* tetragonal Ba3TlGa6Pd9 (space group I4/mmm): ML-r2SCAN plasma frequency 3.98 eV
* tetragonal Bi3Zn3Ga (space group I4mm): ML-r2SCAN predicted band gap 0.00 eV